Estimates for ideal, clean interfaces

According to ML-predicted r²SCAN+rVV10, δ-NbN (100) on tetragonal BaTe2 (101) (remark: this method failed a lab check: work of separation) has a work of interfacial separation of 1.05 J m⁻².

According to ML-predicted r²SCAN+rVV10, C15 ScNi2 (100) on cubic TiN (100) has a work of interfacial separation of 2.42 J m⁻².

At the ML-predicted r²SCAN+rVV10 level, cubic Fe (110) on cubic SiGe (110) (remark: this method failed a lab check: work of separation) shows a work of interfacial separation of 3.08 J m⁻².

At the ML-predicted r²SCAN+rVV10 level, monoclinic CaTiSiO5 (100) on tetragonal Na2HgO2 (001) shows a work of interfacial separation of 0.5 J m⁻².

According to ML-predicted r²SCAN+rVV10, antiperovskite Sr3BiN (110) on cubic Gd2O3 (110) has a work of interfacial separation of 1.48 J m⁻².

At the ML-predicted r²SCAN+rVV10 level, Sr(001) on Al2O3(11−20) (corundum structure) (remark: this method failed a lab check: a work of adhesion's change between two substrates) shows a work of separation (WoS) of 1.32 J m⁻².

At the ML-predicted r²SCAN+rVV10 level, cubic TmAu (110) on orthorhombic Ir2Si (100) shows a work of interfacial separation of 3.83 J m⁻².

At the ML-predicted r²SCAN+rVV10 level, Td-WTe2 (001) on cubic RbBr (110) (remark: this method failed a lab check: work of separation) shows a work of interfacial separation of 0.21 J m⁻².

According to ML-predicted r²SCAN+rVV10, cubic LuMg (100) on monoclinic YTaO4 (001) (remark: this method failed a lab check: work of separation) has a work of interfacial separation of 2.69 J m⁻².

According to ML-predicted r²SCAN+rVV10, Pn-3m Cu2O(110) on Cmcm Gd3NbO7(100) has a work of interfacial separation of 2.15 J m⁻².

According to ML-predicted r²SCAN+rVV10, γ′-Cu3Al (001) on trigonal Ni2In3 (0001) has a work of interfacial separation of 2.14 J m⁻².

At the ML-predicted r²SCAN+rVV10 level, cubic CeO2 (111) on orthorhombic Y3TaO7 (110) shows a work of interfacial separation of 2.13 J m⁻².

According to ML-predicted r²SCAN+rVV10, cubic NbC (100) on monoclinic Pt6Si5 (001) has a work of interfacial separation of 2.3 J m⁻².

At the ML-predicted r²SCAN+rVV10 level, Cmmm Ta5B6(010) on P4/mmm PdHg(101) shows a work of interfacial separation of 3.01 J m⁻².

According to ML-predicted r²SCAN+rVV10, Pbcm PbO(100) on I4/mmm Ca4As2O(101) has a work of interfacial separation of 0.57 J m⁻².

At the ML-predicted r²SCAN+rVV10 level, hexagonal WC (11-20) on SiO2 (001) (I-42d) (remark: this method failed a lab check: work of separation) shows a work of interfacial separation of 2.4 J m⁻².

At the ML-predicted r²SCAN+rVV10 level, Au (111)/corundum-structured Ga2O3 (0001) (remark: this method failed a lab check: a work of adhesion's change between two substrates) shows a work of separation (WoS) of 0.84 J m⁻².

According to ML-predicted r²SCAN+rVV10, AlB2-type YSi2 (10-10) on tetragonal Si3Ge (110) [diamond structure (100)] (remark: this method failed a lab check: work of separation) has a work of interfacial separation of 2.44 J m⁻².

According to ML-predicted r²SCAN+rVV10, hexagonal HfB2 (11-20) on orthorhombic PtF4 (110) (remark: this method failed a lab check: work of separation) has a work of interfacial separation of 3.87 J m⁻².

According to ML-predicted r²SCAN+rVV10, tetragonal CoPt (001) on cubic LaZn (110) has a work of interfacial separation of 3.75 J m⁻².

According to ML-predicted r²SCAN+rVV10, cubic ScSe (100) on B2 ErMg (110) has a work of interfacial separation of 1.47 J m⁻².

According to ML-predicted r²SCAN+rVV10, C15 ScNi2 (111) on zinc-blende ZnTe (111)B (remark: this method failed a lab check: work of separation) has a work of interfacial separation of 2.04 J m⁻².

According to ML-predicted r²SCAN+rVV10, orthorhombic Ir2Si (100) on L12 CuAu3 (100) has a work of interfacial separation of 3.64 J m⁻².

According to ML-predicted r²SCAN+rVV10, orthorhombic BaZnOS (010) on cubic Ba2MgWO6 (100) has a work of interfacial separation of 0.7 J m⁻².

According to ML-predicted r²SCAN+rVV10, cubic LaPd3 (111) on cubic V3Sn (100) has a work of interfacial separation of 2.94 J m⁻².

According to ML-predicted r²SCAN+rVV10, fcc Al (111) on CaCu5-type ThIr5 (0001) has a work of interfacial separation of 5.53 J m⁻².

According to ML-predicted r²SCAN+rVV10, Imm2 Cu2GeTe3(101) on I-4 Ni3P(110) has a work of interfacial separation of 1.59 J m⁻².

At the ML-predicted r²SCAN+rVV10 level, Pt(001) on Si-ended Mo3Si(110) (A15 structure) (remark: this method has passed no lab check, and failed one on pairs that react) shows a work of separation (WoS) of 4.73 J m⁻².

At the ML-predicted r²SCAN+rVV10 level, cubic Sr3SnO (100) on orthorhombic ZrSi (111) shows a work of interfacial separation of 1.4 J m⁻².

At the ML-predicted r²SCAN+rVV10 level, rhombohedral Ti5Al2C3 (0001) on orthorhombic ZrGeTe4 (010) (remark: this method failed a lab check: work of separation) shows a work of interfacial separation of 2.6 J m⁻².

According to ML-predicted r²SCAN+rVV10, B2 TbMg (110) on hexagonal BaAg5 (11-21) has a work of interfacial separation of 1.76 J m⁻².

According to ML-predicted r²SCAN+rVV10, P63/mmc Ti2AlC(0001) on Immm Nb3B4(001) has a work of interfacial separation of 4.01 J m⁻².